Estimates, from a fitted model

IIRC the ML-estimated enthalpy of formation ΔH_f of Fe2(SO3)3 is around -1.71 eV atom⁻¹.
ZrCo2Ge shows an ML-estimated melting point of around 1768 K.
Inset: Mg2TbNbCe0.009Sc0.009O6.04; ML-estimated static permittivity = 21.5.
OK so TiC2(SN)2 has an ML-estimated bandgap of 1.9 eV.